Estimated by a model fitted to DFT

α-Al2O3, complex formed by aluminum-site indium and aluminum-site gallium (In_Al–Ga_Al) | estimated HSE06 | E_bind (neutral defects, positive means attraction) 0 eV
4H-SiC, complex formed by carbon-site platinum and silicon-site magnesium (Pt_C–Mg_Si) | ML-estimated HSE06 | E_bind (Mg_Si⁻² + Pt_C⁺¹ ⇌ (Mg_Si–Pt_C)⁻¹, positive means attraction) 2.17 eV
diamond cubic Si (Fd-3m), interstitial Cu next to interstitial H | ML-HSE06 | E_bind (Cu_i⁺¹ + H_i⁻¹ ⇌ (Cu_i–H_i)⁰, positive means attraction) 1.29 eV
monoclinic HfO2 (P21/c), complex formed by interstitial hafnium and hafnium-site aluminum (Hf_i–Al_Hf) | estimated HSE06 | E_bind (Al_Hf⁻¹ + Hf_i⁺⁴ ⇌ (Al_Hf–Hf_i)⁺³, positive means attraction) 2.4 eV